formula; symmetry; system; method; energy to exchange two nearby atoms [eV]
CuGa3P2Se2; P-4m2; Cu_Ga + Ga_Cu antisite pair, charge: 0; ML-r2SCAN meta-GGA; 0.66
BaGaInSe4; P4/nbm; In and Ga on each other's sites, charge: 0; ML-r²SCAN+rVV10; 0.27
MgTa2O6; P42/mnm; Mg_Ta + Ta_Mg antisite pair, charge: 0; ML-r²SCAN+U; 0.77
ordered Mg0.8Zn0.2Te; R3m; Mg_Zn + Zn_Mg antisite pair, charge: 0; ML-r²SCAN+rVV10; -0.16
Ag2SnTe2S; Cmc21; Ag_Sn + Sn_Ag antisite pair, charge: 0; ML-r2SCAN meta-GGA; 1.25
Sc4MgO; C2/c; Mg_Sc + Sc_Mg antisite pair, charge: 0; ML-r2SCAN meta-GGA; 0.36
Sr4Al5; P63/mmc; Sr and Al on each other's sites, charge: 0; ML-r2SCAN meta-GGA; 2.12
CaAu2ZnGa; I-4m2; Ca_Ga + Ga_Ca antisite pair, charge: 0; ML-r2SCAN meta-GGA; 1.50
Na2Al; Pnma; Al_Na + Na_Al antisite pair, charge: 0; ML-r2SCAN meta-GGA; 0.84
Ag4V2O7; C2; Ag and V on each other's sites, charge: 0; ML-r2SCAN meta-GGA; 2.90
Ti9O2N8; R-3m; N_Ti + Ti_N antisite pair, charge: 0; ML-r2SCAN meta-GGA; 8.09
Ti2SnO6; Pca21; Sn_Ti + Ti_Sn antisite pair, charge: 0; ML-r²SCAN+rVV10; -0.06
CsRbZrTe3; Pbcm; Cs_Rb + Rb_Cs antisite pair, charge: 0; ML-r²SCAN+rVV10; 0.25
PS2; P21; P_S + S_P antisite pair, charge: 0; ML-r²SCAN+rVV10; 1.94
LiScSb4O8; P-4b2; Li and Sc on each other's sites, charge: 0; ML-r²SCAN+U; 0.67
HfAl8C7; R3m; Al_Hf + Hf_Al antisite pair, charge: 0; ML-r2SCAN meta-GGA; 1.82
Zr3TiGe4O12; Pm; Ge_Zr + Zr_Ge antisite pair, charge: 0; ML-r2SCAN meta-GGA; 1.84
TaIr2; Pnma; Ir_Ta + Ta_Ir antisite pair, charge: 0; ML-r2SCAN meta-GGA; 2.53
RhCo; Pm-3m; Co and Rh on each other's sites, charge: 0; ML-r2SCAN meta-GGA; 0.34
HfTi2GeO8; C2; Hf and Ge on each other's sites, charge: 0; ML-r2SCAN meta-GGA; 0.18
Cu3NiCd2O6; C2/m; Cu_Cd + Cd_Cu antisite pair, charge: 0; ML-r2SCAN meta-GGA; 0.72
skutterudite-type NiP3; -; Ni_P + P_Ni antisite pair, charge: 0; ML-r2SCAN meta-GGA; 2.79
RbPO2F2; Pnma; F and O on each other's sites, charge: 0; ML-r2SCAN meta-GGA; 0.10
AlCa7N8; Fm-3m; Al_Ca + Ca_Al antisite pair, charge: 0; ML-r2SCAN meta-GGA; 2.11
Zn2Si3O8; C2/m; Si_Zn + Zn_Si antisite pair, charge: 0; ML-r2SCAN meta-GGA; 2.74
Sr4PtTi3O12; P4/m; Pt_Ti + Ti_Pt antisite pair, charge: 0; ML-r²SCAN+rVV10; 0.15
Ac2WO6; Aea2; Ac_W + W_Ac antisite pair, charge: 0; ML-r2SCAN meta-GGA; 3.78
BSbAs2Se6; Pc; B_Sb + Sb_B antisite pair, charge: 0; ML-r²SCAN+rVV10; 1.89
Hf3GeO8; Immm; Ge_Hf + Hf_Ge antisite pair, charge: 0; ML-r2SCAN meta-GGA; 0.67
Si3N; P-4m2; N and Si on each other's sites, charge: 0; ML-r2SCAN meta-GGA; 1.85
CaLaCrTiO6; Cm; Ti_La + La_Ti antisite pair, charge: 0; ML-r2SCAN meta-GGA; 4.23
Fe3Rh2; R32; Fe_Rh + Rh_Fe antisite pair, charge: 0; ML-r2SCAN meta-GGA; 0.13